Estimates from a network trained on simulations for real and hypothetical materials (not calculations):

* PbI2(0001) [4H polytype] contacted by ZrTe(11-20): ML-r²SCAN+rVV10 with HSE06 band edges (remark: this method failed a lab check) n-type Schottky barrier height -0.26 eV
* Ca7Cd4Sb4Te5 (space group R-3m): ML-r2SCAN meta-GGA optical dielectric constant calculated with r2SCAN 8.7
* ScV2Cr5InO20 (space group P21): ML-r²SCAN+U (remark: without LO-TO splitting) top zone-centre optical mode 1022 1/cm
* BaMg2CaS4 (space group P2/m): ML-r²SCAN+rVV10 (remark: without LO-TO splitting) top zone-centre optical mode 339 1/cm
* Cr(110) on BaWO4(001) (scheelite structure): ML-r²SCAN+rVV10 with HSE06 band edges n-type Schottky barrier height 1.50 eV
* SrAu2Mo2Sn (space group P-3m1): ML-r2SCAN meta-GGA E_form -0.17 eV per atom
* Ag4Sr3As4 (space group Immm): ML-HSE06 hybrid DFT predicted VBM–CBM gap 0.00 eV
* ScNb2Fe9 (space group R-3m): ML-r2SCAN meta-GGA plasma energy ħω_p 2.76 eV